# Machine-learning estimates

Ir2TiPd [P4/mmm, no. 123] by ML-r2SCAN => plasma frequency 5.48 eV
Cu6Mg16La2Sb9 [P-3m1, no. 164] by ML-r2SCAN => plasma frequency 2.50 eV
AuCu4Pd [F-43m, no. 216] by ML-r2SCAN => plasma frequency 6.16 eV
NiCo2La5Ba [Cm, no. 8] by ML-r2SCAN => plasma frequency 1.94 eV
Ac4N7 [P-1, no. 2] by ML-r2SCAN => plasma energy in r2SCAN 1.98 eV
Y2FeLiAs2C [Cm] by ML-r2SCAN => plasma frequency 1.38 eV
Au5AgMg2 [I4/mmm, no. 139] by ML-r2SCAN => plasma frequency 7.43 eV
Mg2Ir [P6/mmm, no. 191] by ML-r2SCAN => plasma frequency 5.44 eV
FeY4As3 [Pmm2, no. 25] by ML-r2SCAN => plasma frequency 1.72 eV
TlSbSe2 [R-3m, no. 166] by ML-r2SCAN+rVV10 => plasma frequency 0.65 eV
Rh2Pd15V4Al33Y3 [Amm2, no. 38] by ML-r2SCAN => plasma frequency 2.43 eV
Rh2Ir2NiCuTa2 [C2, no. 5] by ML-r2SCAN => plasma frequency 3.20 eV
Ti2OSe2 [Pnma, no. 62] by ML-r2SCAN => plasma energy in r2SCAN 1.27 eV
V2TaO2S4 [P3m1, no. 156] by ML-r2SCAN+rVV10 => plasma frequency 1.07 eV
GaPd5Te [P4/mmm] by ML-r2SCAN => plasma frequency 3.49 eV
CrTiB2 [Amm2, no. 38] by ML-r2SCAN => plasma frequency 2.18 eV